Estimated by a model fitted to DFT

According to ML-HSE06 hybrid DFT, B on C's site next to interstitial F in 4H-SiC (P63mc) (remark: shallow levels aren't counted) has a transition level ε(0/+) measured from the VBM of 0.87 eV.